Estimates for ideal, clean interfaces

| Compound | Theory | Interface separation energy [J/m²] |
|---|---|---|
| cubic La(111) on Al(100) | estimated r²SCAN+rVV10 | 2.3 |
| CaCO3(10-11) on CaNb2O6(100) | estimated r²SCAN+rVV10 | 1.2 |